| Formula | Theory | n-SBH [eV] |
|---|---|---|
| Ga(010)/B2O3(01−11) (trigonal boria type) | ML-r2SCAN+rVV10 with HSE06 band edges | 3.5 |
| Au(111) on AlF3(01−12) (rhombohedral trifluoride structure) | ML-r2SCAN+rVV10 with HSE06 band edges | 2.3 |
| Ag(001)/BN(0001) (layered boron nitride structure) | ML-r2SCAN+rVV10 with HSE06 band edges | 2.7 |
| Tl(0001)/YF3(111) (β-YF3 type) | ML-r2SCAN+rVV10 with HSE06 band edges | 3.7 |